Task: estimate the ML-r²SCAN+rVV10 result for a film of Ga(010) on Mo₂C(111) (remark: this method failed a lab check).
Answer: work of separation 2.88 J/m2

Q: What does ML-r²SCAN+rVV10 give for a film of V(110) on InTaO₄(010) (remark: this method failed a lab check)?
A: The work of separation is 3.12 J/m2.

Task: estimate the ML-r²SCAN+rVV10 result for a film of K(110) on Nb₂C(01−12) (remark: this method failed a lab check).
Answer: work of separation 0.93 J/m2

Task: estimate the ML-r²SCAN+rVV10 result for a film of Re(0001) on B-terminated Mo₂B(001) (remark: this method failed a lab check).
Answer: work of separation 5.27 J/m2

Q: What does ML-r²SCAN+rVV10 give for a film of Cr(110) on CoSi₂(110) (remark: this method failed a lab check)?
A: The work of separation is 4.38 J/m2.

Q: What does ML-r²SCAN+rVV10 give for a film of Ti(0001) on LiTaO₃(11−20) (remark: this method failed a lab check)?
A: The work of separation is 3.07 J/m2.

Q: What does ML-r²SCAN+rVV10 give for a film of Ni(111) on Ca-terminated CaZrO₃(010) (remark: this method failed a lab check)?
A: The work of separation is 1.38 J/m2.

Task: estimate the ML-r²SCAN+rVV10 result for a film of Ni(001) on IrO₂(100) (remark: this method failed a lab check).
Answer: work of separation 3.48 J/m2